compound & symmetry & theory & coefficient α of the SOC-induced valence-band spin splitting [eV Å] \\
\hline
Al₄Cs₆Sb₃P₃ & #15 & ML-r2SCAN+SOC & 0.0000 \\